Output of a DFT surrogate for known or invented materials (not simulated directly)

ML-r2SCAN+rVV10 predicts that amorphous Te₄₈Se₂₄Ge₁₇Sb₁₁ (remark: a learned potential made the glass) has a mass per unit volume of 5.21 g/cm^3.

ML-r2SCAN+rVV10 predicts that amorphous ZrO₂-Al₂O₃ (molar ratio 74.2:25.8) (remark: a learned potential made the glass) has a mass per unit volume of 4.71 g/cm^3.